Formula	Symmetry	Functional	Result
AuS2O5	C2/c	ML-r2SCAN+rVV10	universal anisotropy 5.1
Y2Bi2OS4F	P-4m2	ML-r2SCAN	ε″ (interband, 3 eV) 6.15